These calculated values have been blurred a little, so none is exact

Calculations on Hf migration by the vacancy mechanism in La2O3 in P-3m1 (hexagonal, on La's site, paired with a vacancy of La, charge -2) with approximate r2SCAN yield a rate-limiting migration barrier (within the (0 0 1) plane) of 1.74 eV.
Calculations on the interstitial Ca atom with charge +2 in AlN in P63mc (wurtzite) with approximate r2SCAN yield a long-range migration barrier (within the (0 0 1) plane) of 0.6 eV.
With approximate r2SCAN, we obtain for the Cl interstitial in charge state +1 in LaAlO3 in R-3c (rhombohedral) a migration energy (in all three dimensions) of 1.48 eV.
With approximate r2SCAN, we obtain for the 0 state of N atom at an interstitial site in 4H-SiC (unpaired electrons: 1) an energy barrier for diffusion (excluding formation) (within the (0 0 1) plane) of 2.84 eV.
With approximate r2SCAN, we obtain for Pt_i(0) in MoS2 in P63/mmc (bulk 2H) (remark: r2SCAN's barrier changed by -0.10 eV from the smaller supercell to the larger, so it may not be converged in the cell's size) a hopping barrier for long-range diffusion (within the (0 0 1) plane) of 0.9 eV.
With approximate HSE06, we obtain for Zr on interstitial sites in the +2 charge state in HfSiO4 (zircon-type) a diffusion barrier (along [0 0 1]) of 0.54 eV.
Calculations on diffusing Au interstitials with charge +3 in HfO2 (polar orthorhombic) with approximate r2SCAN yield a migration barrier (along [0 0 1]) of 1.87 eV.
Calculations on Co(i) in the +2 charge state in fluorite CaF2 (unpaired electrons: 3) with approximate r2SCAN (remark: By the program's test, r2SCAN's top is a crossing of two electronic states, and not a smooth saddle) yield a migration barrier (in all three dimensions) of 2.55 eV.
With approximate HSE06, we obtain for Al in interstitial configuration in the +3 charge state in GeO2 (rutile) a rate-limiting migration barrier (along [0 0 1]) of 0.33 eV.
Calculations on migration of interstitial Ar in Ga2O3 in C2/m (β-phase, charge 0) with approximate r2SCAN yield a migration barrier (along [0 1 0]) of 0.44 eV.
Calculations on the B interstitial in NiSi in Pnma (orthorhombic) with approximate r2SCAN yield a rate-limiting migration barrier (along [1 0 0]) of 0.66 eV.
With approximate r2SCAN, we obtain for mobile interstitial Br with charge -1 in YOF (rhombohedral) (remark: In r2SCAN a form with the displaced host atom further from the guest, or the host further rearranged, lies up to 0.3 eV below the lowest compact form) an activation energy for migration (within the (0 0 1) plane) of 0.88 eV.
With approximate r2SCAN, we obtain for the Cr interstitial with charge 0 in θ-Al2O3 (unpaired electrons: 4) a migration barrier (along [0 1 0]) of 0.06 eV.
Calculations on mobile interstitial Sb in charge state +3 in SnO2 (rutile) with approximate r2SCAN yield a diffusion barrier (along [1 -1 0]) of 2.04 eV.
With approximate r2SCAN, we obtain for the Si_Au–V_Au complex in Au in Fm-3m (fcc) an activation energy for migration (in all three dimensions) of 0.1 eV.
With approximate r2SCAN, we obtain for S_O with a neighbouring V_O carrying total charge 0 in SnO in P4/nmm (tetragonal) (remark: The lowest form's or the saddle's largest moves, in the smaller cell and then in HSE06, add up to over 0.8 Å, so HSE06's value is less sure) an activation energy for migration (within the (0 0 1) plane) of 0.98 eV.